Calculated results with some random noise added

wurtzite gallium mononitride, Mn_Ga–Vac_N center; approximate HSE06; binding energy (positive if they attract) (between neutral defects) 2.67 eV
4H-carborundum, B_C–Cl_C center; approximate HSE06; binding energy (positive if they attract) (Fermi level at mid-gap) 1.31 eV